# Estimates from a network trained on simulations for possibly hypothetical materials (not calculations)

Task: estimate the ML-r²SCAN and r²SCAN+rVV10 result for Ag2AsPS4 [P1].
Answer: high-frequency dielectric constant ε_∞ 6.87

Q: What does ML-r2SCAN give for the (111) facet of Mn-Cr compound Mn5Cr4 [P-43m, No. 215]?
A: The surface energy σ is 1.99 J m⁻².